Machine-learning estimates, not calculations

When V<sub>2</sub>C(110) grown on Ag(111) is calculated with estimated r2SCAN+rVV10, the work of separation is 2.9 J/m².
We ran estimated r2SCAN+rVV10 on NaI(110) grown on AgAlSe<sub>2</sub>(101) and found that its work of separation is 0.49 J/m².